Estimated by a model fitted to DFT

ML-predicted r²SCAN+rVV10 gives a hexagonal Pt2Si3(0001)/B1 ErAs(100) stack a W_sep of 1.66 J/m^2.
ML-predicted r²SCAN+rVV10 gives P6/mmm ThIr5(10-10) on I-42d AgGaSe2(110) (remark: this method failed a lab check: work of separation) a W_sep of 2.72 J/m^2.
ML-predicted r²SCAN+rVV10 predicts that a cubic ScAl3(110)/orthorhombic K2S3(100) stack (remark: this method failed a lab check: work of separation) has a W_sep of 1.84 J/m^2.
ML-predicted r²SCAN+rVV10 predicts that a hexagonal Ti2GaC(0001)/tetragonal CoPt(001) stack has a W_sep of 5.52 J/m^2.
ML-predicted r²SCAN+rVV10 gives the K(110)–Ni2Si(210) interface (remark: this method has passed no lab check, and failed one on pairs that react) a W_sep of 1.25 J/m^2.
ML-predicted r²SCAN+rVV10 gives a body-centered cubic V(111)/α-GaGeTe(0001) stack (remark: this method failed a lab check: work of separation) a W_sep of 1.81 J/m^2.
ML-predicted r²SCAN+rVV10 predicts that Fm-3m TaC(100) on P63/mmc WS2(0001) (remark: this method failed a lab check: work of separation) has a W_sep of 0.61 J/m^2.
ML-predicted r²SCAN+rVV10 predicts that P63/mmc NiSb(10-10) on I4/mmm TiAl3(001) has a W_sep of 2.28 J/m^2.
ML-predicted r²SCAN+rVV10 predicts that a monoclinic Zn3Mo2O9(10-2)/orthorhombic Ba2ZnSb2(010) stack has a W_sep of 0.86 J/m^2.
ML-predicted r²SCAN+rVV10 gives I4/mmm In(001) on Fddd TiSi2(001) a W_sep of 1.59 J/m^2.
ML-predicted r²SCAN+rVV10 gives a CsCl-type YAg(100)/face-centered cubic Pd(111) stack a W_sep of 4.7 J/m^2.
ML-predicted r²SCAN+rVV10 predicts that a cubic ZrC(100)/hexagonal CuS(0001) stack has a W_sep of 1.96 J/m^2.
ML-predicted r²SCAN+rVV10 gives an orthorhombic PtGe2(101)/CaF2-type NiSi2(110) stack a W_sep of 1.96 J/m^2.
ML-predicted r²SCAN+rVV10 gives a L12 ScRh3(111)/hexagonal Pd2Ge(11-21) stack a W_sep of 3.61 J/m^2.
ML-predicted r²SCAN+rVV10 gives a cubic CuCl(110)/TiO2(101) [I4_1/amd] stack a W_sep of 0.69 J/m^2.
ML-predicted r²SCAN+rVV10 gives Fm-3m NiSi2(110) on Im-3m Fe(110) a W_sep of 4.13 J/m^2.
ML-predicted r²SCAN+rVV10 gives the Al(111)–TiAl-terminated Ti3AlN(001) interface (remark: this method has passed no lab check, and failed one on pairs that react) a W_sep of 2.43 J/m^2.
ML-predicted r²SCAN+rVV10 gives Pm-3m LiTl(110) on R32 Ni3Se2(01-12) a W_sep of 1.37 J/m^2.
ML-predicted r²SCAN+rVV10 predicts that a hexagonal C(0001)/CsCl-type TiRe(100) stack has a W_sep of 2.04 J/m^2.
ML-predicted r²SCAN+rVV10 gives a tetragonal ZnGa2Te4(001)/tetragonal Cu2CdSiTe4(001) stack a W_sep of 0.65 J/m^2.
ML-predicted r²SCAN+rVV10 gives an orthorhombic Hf3AlN(010)/tetragonal HgCdTe2(100) [zincblende (110)] stack (remark: this method failed a lab check: work of separation) a W_sep of 2.49 J/m^2.
ML-predicted r²SCAN+rVV10 predicts that a cubic YZn(100)/tetragonal InGaP2(001) [zincblende (100)] stack (remark: this method failed a lab check: work of separation) has a W_sep of 2.72 J/m^2.
ML-predicted r²SCAN+rVV10 predicts that a D03 LaMg3(111)/face-centered cubic Al(100) stack has a W_sep of 2.03 J/m^2.
ML-predicted r²SCAN+rVV10 gives I4/m Ti5Se4(110) on I-42d CdGeAs2(110) (remark: this method failed a lab check: work of separation) a W_sep of 0.99 J/m^2.
ML-predicted r²SCAN+rVV10 gives a tetragonal Rb2HgO2(110)/cubic GeTe(100) stack a W_sep of 0.45 J/m^2.
ML-predicted r²SCAN+rVV10 gives a trigonal Ge2As2Te5(0001)/orthorhombic NaAlF4(010) stack a W_sep of 0.23 J/m^2.
ML-predicted r²SCAN+rVV10 predicts that a 413 MAX phase AlTi4N3(0001)/tetragonal TiSb2(110) stack has a W_sep of 3.38 J/m^2.
ML-predicted r²SCAN+rVV10 predicts that Fm-3m Co2MnGa(111) on R3m Sb2TeSe2(0001) (remark: this method failed a lab check: work of separation) has a W_sep of 1.79 J/m^2.
ML-predicted r²SCAN+rVV10 gives a cubic LaSn3(111)/rhombohedral PtTe(0001) stack a W_sep of 1.01 J/m^2.
ML-predicted r²SCAN+rVV10 gives a cubic YB6(110)/half-Heusler LiAlSi(100) stack (remark: this method failed a lab check: work of separation) a W_sep of 2.3 J/m^2.
ML-predicted r²SCAN+rVV10 predicts that the Au(111)–ThO2(111) interface (remark: this method failed a lab check: a work of adhesion's change between two substrates) has a W_sep of 0.74 J/m^2.
ML-predicted r²SCAN+rVV10 gives the Mg(0001)–Al2SiO5(001) interface (remark: this method failed a lab check: a work of adhesion's change between two substrates) a W_sep of 0.77 J/m^2.